Machine-learning estimates, not calculations

{"compound": "wurtzite GaN", "space_group": "P63mc", "system": "Sc on Ga's site next to interstitial vanadium (V, which isn't a vacancy)", "method": "ML-estimated HSE06", "E_b (isolated defects minus complex) for Sc_Ga^{0} + vanadium_i^{+2} -> (Sc_Ga-vanadium_i)^{+2} [eV]": 0.35}
{"compound": "wurtzite AlN", "space_group": "P63mc", "system": "complex of Ag at an Al site and substitutional Y on the Al sublattice", "method": "ML-HSE06", "energy gain upon Ag_Al(-1) + Y_Al(0) → Ag_Al–Y_Al(-1) [eV]": 0.15}
{"compound": "α-Al2O3", "system": "Fe_Al-S_O pair", "method": "ML-estimated HSE06", "binding energy with the Fermi level at the conduction band's bottom [eV]": 0.67}
{"compound": "bixbyite In2O3", "space_group": "Ia-3", "system": "Te at a site normally held by O next to the W_In substitutional defect", "method": "surrogate HSE06", "binding energy (positive if they attract) (Fermi level at the conduction band's bottom) [eV]": 0.56}
{"compound": "zinc-blende AlAs", "space_group": "F-43m", "system": "W on Al's site next to interstitial O", "method": "estimated HSE06", "binding energy (positive if they attract) (W_Al(-1) + O_i(0) → W_Al–O_i(-1)) [eV]": 0.33}
{"compound": "4H-silicon carbide", "system": "complex of vanadium incorporated on the C sublattice and a Cl interstitial", "method": "ML-estimated HSE06 hybrid DFT", "association energy (positive = bound) for vanadium_C (q = -1) + Clᵢ (q = +1) ⇌ (vanadium_C–Clᵢ) (q = 0) [eV]": 1.7}
{"compound": "bulk 2H-WS2", "system": "Mo_W-Re_W pair", "method": "ML-predicted HSE06", "binding energy (positive if they attract) (between neutral defects) [eV]": -0.12}
{"compound": "ZB GaAs", "system": "Be substituting for Ga in the first coordination shell of interstitial Cu", "method": "ML-HSE06", "binding energy (Fermi level at the valence band's top) [eV]": 0.53}
{"compound": "rutile SnO2", "system": "Sr-on-Sn substitution next to the N interstitial", "method": "ML-predicted HSE06", "complex binding energy for total charge +2 [eV]": 1.87}
{"compound": "bixbyite Sc2O3", "system": "H_i defect paired with Ti substituting for Sc at nearest-neighbour distance", "method": "ML-predicted HSE06", "binding energy (positive if they attract) (Ti_Sc(0) + H_i(-1) → Ti_Sc–H_i(-1)) [eV]": 0.21}
{"compound": "anatase TiO2", "system": "Ge on Ti's site next to interstitial Li", "method": "ML-estimated HSE06", "binding energy, neutral complex from neutral partners [eV]": 0.11}
{"compound": "InGaZnO4", "space_group": "P2/m", "system": "complex of the Hf-on-In substitution and Be on the Zn sublattice at nearest-neighbour separation, an ordered alloy", "method": "surrogate HSE06", "binding energy (positive if they attract) (Be_Zn(+1) + Hf_In(+1) → Be_Zn–Hf_In(+2)) [eV]": -0.16}
{"compound": "monoclinic HfO2", "system": "La at a Hf site next to interstitial Cr", "method": "ML-predicted HSE06", "fixed-charge binding energy for La_Hf(-1) + Cr_i(+3) → La_Hf–Cr_i(+2) [eV]": 1}
{"compound": "hexagonal BN", "system": "nearest-neighbour configuration of the Nb_B substitutional defect and a single K interstitial", "method": "ML-HSE06", "pair binding energy (Nb_B(-1) + K_i(+1) → Nb_B–K_i(0)) [eV]": 2.34}
{"compound": "molybdenite (MoS2)", "space_group": "P63/mmc", "system": "1NN complex of the W-on-Mo substitution with Re occupying one Mo site", "method": "ML-HSE06", "binding energy evaluated at the valence band's top [eV]": -0.19}
{"compound": "alpha-quartz SiO2", "space_group": "P3221", "system": "substitutional strontium on the silicon sublattice next to a Li_i interstitial", "method": "ML-predicted HSE06", "binding energy (positive if they attract) (Fermi level at mid-gap) [eV]": 2.87}
{"compound": "β-Ga2O3", "system": "La on Ga's site next to interstitial H", "method": "ML-HSE06", "binding energy (positive if they attract) (Fermi level at mid-gap) [eV]": 0.18}
{"compound": "B4 ZnO", "system": "B substituting for Zn next to Be replacing a Zn atom", "method": "ML-HSE06", "complex binding energy, B_Zn(+1) + Be_Zn(0) → B_Zn–Be_Zn(+1) [eV]": 0.03}
{"compound": "c-Si", "system": "As substituting for Si paired with the Na_i defect at nearest-neighbour distance", "method": "ML-predicted HSE06", "binding energy for all-neutral constituents [eV]": 0.09}
{"compound": "rock-salt MgO", "system": "B on Mg's site next to Zn on Mg's site", "method": "ML-predicted HSE06", "binding energy for all-neutral constituents [eV]": 0.82}
{"compound": "zinc-blende InP", "system": "vacancy left by a missing In atom immediately neighbouring Ga on the P sublattice", "method": "estimated HSE06", "binding energy (positive if they attract) (Ga_P(+1) + v_In(0) → Ga_P–v_In(+1)) [eV]": 3.31}
{"compound": "zinc-blende GaSb", "system": "nearest-neighbour configuration of S occupying one Sb site and Si at a site normally held by Ga", "method": "ML-HSE06", "E_B (neutral) [eV]": 0.56}
{"compound": "rutile GeO2", "space_group": "P42/mnm", "system": "Sn_Ge-Li_i complex", "method": "ML-estimated HSE06", "charge-conserving binding energy for Sn_Ge(0) + Li_i(+1) → Sn_Ge–Li_i(+1) [eV]": 0.03}
{"compound": "HfZrO4", "space_group": "Pc", "system": "Fe at a Hf site next to Zn at a Zr site, an ordered alloy", "method": "ML-predicted HSE06", "complex binding energy, Fe_Hf(0) + Zn_Zr(0) → Fe_Hf–Zn_Zr(0) [eV]": 0.64}